Within ML-r²SCAN+rVV10, SbSe₂ (No. 4) is found to have a lattice contribution to the thermal conductivity at 300 K (directional average, single isotope per element, r2SCAN + BTE) of 0.9 W/(m·K).